Estimates from a network trained on simulations for materials that may not exist (not simulated directly)

formula  symmetry  system  method  E_f [eV]
Ag5Ba9Ir3Rh12  C2  neutral missing Rh atom (V_Rh), Rh-rich  ML-DFT (r2SCAN)  0.3
Ir2Al9  P21/c  neutral Al vacancy, Al-rich  ML-DFT (r2SCAN)  1.6
AlC3Th5  Cmmm  neutral missing C atom (V_C), C-rich  ML-DFT (r2SCAN)  1.4
CaMg3Hf4O12  Im-3  neutral Ca vacancy, Ca-rich  ML-DFT (r2SCAN)  9.4
Ge3Sn4  R-3m  neutral missing Sn atom (V_Sn), Sn-rich  ML-DFT (r2SCAN)  1.2
Cs2Se2Te  Cmc21  neutral missing Te atom (V_Te), Te-rich  ML-r²SCAN+rVV10  1.3
Cs2WOCl5  I4mm  neutral W vacancy, W-rich  ML-DFT (r2SCAN)  6.3
LaPS4Sr4  I4/m  neutral missing S atom (V_S), S-rich  ML-r²SCAN+rVV10  5.2
Mg3TiVN5  P21  neutral N vacancy, N-rich  ML-DFT (r2SCAN)  3.2
Li8Pd24Po5  P-3  neutral Li vacancy, Li-rich  ML-DFT (r2SCAN)  1.9
NiPt2Rh  P4/mmm  neutral missing Rh atom (V_Rh), Rh-rich  ML-DFT (r2SCAN)  1.1
La2MnHfS6  P21/c  neutral Mn vacancy, Mn-rich  ML-DFT (r2SCAN)  3.0
Ba3NiO32RaSr3W8  I-4  neutral missing O atom (V_O), O-rich  ML-DFT (r2SCAN)  5.0
MnN8TiU3  I4mm  neutral missing N atom (V_N), N-rich  ML-DFT (r2SCAN)  0.1
As2BeO6  C2/c  neutral missing O atom (V_O), O-rich  ML-DFT (r2SCAN)  1.8
LaNiO3  P4/mbm  neutral missing O atom (V_O), O-rich  ML-DFT (r2SCAN)  2.0
Hf3N5Sc4V  Pm-3m  neutral missing N atom (Va_N), N-rich  ML-DFT (r2SCAN)  4.4
Ba2HfOS3  Immm  neutral O vacancy, O-rich  ML-DFT (r2SCAN)  6.4
ordered In0.25Ga0.75N  Cm  neutral missing N atom (V_N), N-rich  ML-DFT (r2SCAN)  1.8
Ir2La2O7  Fd-3m  neutral missing Ir atom (V_Ir), Ir-rich  ML-DFT (r2SCAN)  2.5
KRu2W  Fm-3m  neutral missing Ru atom (V_Ru), Ru-rich  ML-DFT (r2SCAN)  0.4
Bi2Ir3Se2  P-6m2  neutral missing Ir atom (V_Ir), Ir-rich  ML-DFT (r2SCAN)  -0.4
LaBiZnO4  Pc  neutral O vacancy, O-rich  ML-DFT (r2SCAN)  3.7
MnPd  P4/nmm  neutral missing Mn atom (V_Mn), Mn-rich  ML-DFT (r2SCAN)  1.9